Estimated by a model fitted to DFT

3C-SiC (F-43m), B on Si's site next to W on Si's site by ML-estimated HSE06 -> association energy (E$_F$ at the CBM, isolated defects minus complex) 0.31 eV
corundum (Al$_2$O$_3$), Ge$_{Al}$–Be$_{Al}$ complex by estimated HSE06 -> association energy (Be$_{Al}^{-1}$ + Ge$_{Al}^{-1}$ -> (Be$_{Al}$-Ge$_{Al}$)$^{-2}$, isolated defects minus complex) -0.25 eV